Estimates for ideal, clean interfaces

crystal, functional, remark, result
Pm-3m Pd3Sn(110) on Fm-3m AgCl(100), surrogate r2SCAN+rVV10, this method failed a lab check: work of separation, separation work 1.6 J/m²
HfRu (110)/BeO (11-20), surrogate r2SCAN+rVV10, this method failed a lab check: work of separation, separation work 1.03 J/m²
WC (10-10)/CaAg (111), surrogate r2SCAN+rVV10, -, separation work 2.53 J/m²
P42/mnm CrO2(110) on Pm-3m AuZn(110), surrogate r2SCAN+rVV10, -, separation work 1.53 J/m²
hexagonal YSi2 (11-20)/NbAs2 (20-1), surrogate r2SCAN+rVV10, -, separation work 1.57 J/m²
Cu (100)/ScGe (001), surrogate r2SCAN+rVV10, -, separation work 2.47 J/m²
Cu6Sn5 (100)/Cd (10-11), surrogate r2SCAN+rVV10, -, separation work 1.53 J/m²
Co2B (101)/AuZn (100), surrogate r2SCAN+rVV10, -, separation work 3.5 J/m²
CdO (100)/CdP2 (100), surrogate r2SCAN+rVV10, -, separation work 0.78 J/m²
TaTe2 (20-1)/V6Si5 (010), surrogate r2SCAN+rVV10, -, separation work 1 J/m²
SrMg (110)/tetragonal BaTiO3 (110), surrogate r2SCAN+rVV10, this method failed a lab check: work of separation, separation work 1.91 J/m²
P6/mmm SrPd5(10-10) on Pmc21 InGaN2(100) [wurtzite (11-20)], surrogate r2SCAN+rVV10, this method failed a lab check: work of separation, separation work 2.34 J/m²
Na(110) on AlF3(01−12) (rhombohedral trifluoride structure), surrogate r2SCAN+rVV10, this method failed a lab check: a work of adhesion's change between two substrates, ideal work of separation (W_sep) 0.73 J/m²
Pt3Si (110)/SrCu2O2 (100), surrogate r2SCAN+rVV10, this method failed a lab check: work of separation, separation work 1.92 J/m²
I4/mcm CoSn2(100) on I41md TaP(101), surrogate r2SCAN+rVV10, -, separation work 1.89 J/m²
CoPt (001)/Pr (0001), surrogate r2SCAN+rVV10, -, separation work 4.07 J/m²
YSi (001)/VTc (110), surrogate r2SCAN+rVV10, -, separation work 3.17 J/m²
RuTe2 (111)/Al5C3N (0001), surrogate r2SCAN+rVV10, -, separation work 0.58 J/m²
TaO2 (101)/LaInO3 (110), surrogate r2SCAN+rVV10, this method failed a lab check: work of separation, separation work 2.67 J/m²
YH2 (111)/AuSn (0001), surrogate r2SCAN+rVV10, -, separation work 1.96 J/m²
Au (111)/BaAg2 (121), surrogate r2SCAN+rVV10, -, separation work 1.91 J/m²
ScB2 (10-11)/CdCl2 (0001), surrogate r2SCAN+rVV10, this method failed a lab check: work of separation, separation work 0.44 J/m²
WSi2 (101)/Zr2N2S (0001), surrogate r2SCAN+rVV10, this method failed a lab check: work of separation, separation work 2.13 J/m²
Cu2GeTe3 (010)/hexagonal CuAlO2 (10-10), surrogate r2SCAN+rVV10, this method failed a lab check: work of separation, separation work 0.37 J/m²